Machine-learning estimates, not calculations

crystal & space group & case & functional & remark & result \\
\hline
monoclinic HfO2 & P21/c & Be on Hf's site next to W on Hf's site & surrogate HSE06 & shallow levels aren't counted & transition level above valence band (+2/0) 0.95 eV \\
diamond cubic Si & No. 227 & interstitial Cu atom neighboring an interstitial vanadium atom & surrogate HSE06 & - & binding energy (positive = bound) for (Cu_i-vanadium_i)^0 formed from Cu_i^0 + vanadium_i^0 0.93 eV \\
3C-SiC & F-43m & S on C's site next to interstitial H & ML-predicted HSE06 & shallow levels aren't counted & energy of the +3/+1 transition below the conduction band bottom 1.65 eV \\
zinc-blende GaAs & - & Ga_As substitution paired with interstitial Co & ML-predicted HSE06 & - & E_B (neutral) 1.69 eV \\
m-ZrO2 & - & nearest-neighbour configuration of the Ba_Zr substitutional defect and W at a site normally held by Zr & surrogate HSE06 & - & binding energy (positive if they attract) (Fermi level at the conduction band's bottom) -0.22 eV \\
Al2O3 & R-3c & 0 state of O-site Se with an adjacent O vacancy, corundum & estimated r2SCAN & - & migration barrier 4.78 eV \\
SiGe & - & Al(i) with charge +3, ordered zinc-blende & estimated r2SCAN & - & rate-limiting migration barrier 0.95 eV \\
hcp Ru & - & Sr_Ru bound to a nearest-neighbour Ru vacancy & surrogate r2SCAN & - & diffusion barrier 2.68 eV \\